A fitted model's guesses for possibly hypothetical materials (not calculations)

AgAlCaF6 [No. 163], Pd substituting for Ag, in the growth that favours it most
functional: ML-r2SCAN with HSE06 band edges
remark: further charges may be stable
energy of defect formation with the Fermi level at the gap centre: 1.66 eV